Estimates for ideal, clean interfaces

According to surrogate r2SCAN+rVV10, Pnma Sb2Se3(101) on P63/mmc YSF(10-10) has a separation work of 0.46 J m-2.

According to surrogate r2SCAN+rVV10, trigonal Si3N4(10-10) on top of cubic LiBr(110) has a separation work of 1.29 J m-2.

According to surrogate r2SCAN+rVV10, cubic TbHg(100) on top of MAX-phase V2GaC(0001) has a separation work of 3.51 J m-2.

According to surrogate r2SCAN+rVV10, trigonal TiSe2(0001) on top of cubic GeTe(100) (remark: this method failed a lab check: work of separation) has a separation work of 0.33 J m-2.